Estimates, from a fitted model

Columns: ML-estimated band gap [eV]; ML-estimated volume per atom [Å³]; ML-estimated Debye temperature [kelvin]; ML-estimated fusion temperature [K]
CdSbS2I: 2.0, 26.4, 180, 890
BaK2GeS4: 3.8, 27.4, 230, 1300
Ta4S3O6F20: 5.0, 15.30, 190, 460
La0.8Ti0.2ZnPO: 1.2, 17.39, 360, 1700
As0.65P0.35 (Cmce): 0.14, 21.4, 230, 890
Sn2SbO1.9Te0.1Br3: 2.2, 26.9, 160, 690
Li2Co0.9Sn0.1Ge3Te8: 0.57, 28.6, 170, 780
Sr1.1Eu0.9GeSe4: 2.1, 28.4, 200, 1300
Fe4Cu3CdO12: 0.36, 9.69, 540, 1400
GaNaCs2Cl6: 5.3, 28.2, 200, 800
RbCa2Sb3O10: 4.0, 13.76, 470, 1700
KH4C4IO5: 3.7, 13.33, 230, 510
Dy2Sr3P4S16: 3.1, 23.6, 260, 1200
Bi2Te2.3S0.7 (R-3m): 0.24, 32.0, 170, 870
KH2(ClO3)3: 8.0, 14.15, 250, 380
cubic KZr1.14W0.86O6 (Fd-3m): 3.6, 14.99, 390, 1800